| formula | symmetry | system | method | remark | result |
|---|---|---|---|---|---|
| film of NaYS₂(101̄4) [R3̄m] on LaVO₄(010) [P2₁/c] | - | - | ML-r²SCAN+rVV10 with HSE06 band edges | - | valence offset (film less substrate) 2.60 eV |
| Fm-3m YP(100) on C2/m In2Si2O7(110) | - | - | ML-r²SCAN+rVV10 | this method failed a lab check | work of separation 1.20 J/m² |
| Ir7Ag | Pmmm | neutral Ir vacancy, Ir-rich | ML-r²SCAN | - | defect formation energy 1.03 eV |
| Pd₈Ag₆Al₈Zr₆Ba | P1, no. 1 | - | ML-r²SCAN | - | predicted band gap 0.00 eV |
| InSb₀.₅As₀.₅/InP₀.₁₈₇₅As₀.₈₁₂₅, strained to GaSb (110) | - | - | ML-HSE06 + SOC | this method failed a lab check | hole barrier from the first layer into the second 0.58 eV |
| crystalline Ni₃Al gate on a-Al₂O₃ | - | - | ML-r²SCAN | a learned potential made the glass | unrelaxed work of separation 1.51 J/m² |
| Ti2Cr3MoC2N2 | P4/nmm | - | ML-r²SCAN | - | phonon-limited resistivity at 300 K 43.4 μΩ cm |
| Ba2Gd(BSe3)2Cl | P21/m | - | ML-r²SCAN and HSE06 | - | static permittivity 11.4 |